Estimated by a model fitted to DFT

## cassiterite (stannic oxide), C_O-Nb_Sn complex
surrogate HSE06 results
binding energy (positive if they attract) (between neutral defects): 1.38 eV

## alpha-quartz SiO2 (P3221), N on O's site next to Re on Si's site
surrogate HSE06 results
binding energy (positive if they attract) (N_O(-1) + Re_Si(0) → N_O–Re_Si(-1)): 0.62 eV

## diamond cubic elemental silicon, Cr_i-H_i complex
ML-estimated HSE06 results
binding energy (positive if they attract) (Cr_i(+1) + H_i(-1) → Cr_i–H_i(0)): 1.61 eV

## monoclinic zirconium oxide, Be_Zr-Ge_Zr complex
ML-HSE06 results
binding energy (positive if they attract) (Be_Zr(-2) + Ge_Zr(-2) → Be_Zr–Ge_Zr(-4)): -0.17 eV